Estimates, from a fitted model

ML-estimated polycrystalline bulk modulus [GPa]
CdCo2Se4 (Fd-3m, No. 227): 88
SC: 4.15
K2CeAs2O8: 46.3
FeSi2Ru3: 233
Hf3NbFe8: 183
Al6Ni3PbO13: 192
MgH2C13I2N6: 13.1
Ce2Nd2O7: 158
Li5Ti6Si8: 98
Si4Ir5: 248
DyBN2: 163
MgSnP2: 63
NaGe3: 39.5
Ba3MnAlF13: 47.4
BaFeMo3O8: 145
NiPdF6: 41.7
TiNbFeO: 205
Nb1.1Se0.62Te1.38: 47.6
ScSi12Ru4: 174
Ti3BN (Pm-3m, No. 221): 203
Cu3In: 116
NdNi0.576Pd0.144Bi2.14: 74
Ti0.09Fe0.91: 154
Sr3Pt3Au2F24: 26.7